## Ni6Nb2Sb in P-62m, hexagonal
ML-r²SCAN results
T_lum (film thickness 10 nm): 13.8 %

## Ti4VO4 in I4/m, tetragonal
ML-r²SCAN results
T_lum (film thickness 10 nm): 23.6 %